# Values estimated by a neural network for known or invented materials (not first-principles results)

orthorhombic Zn4Ge5Te2Se9 (No. 62) was studied in ML-r2SCAN meta-GGA, where its ZPE equals 26.0 meV per atom.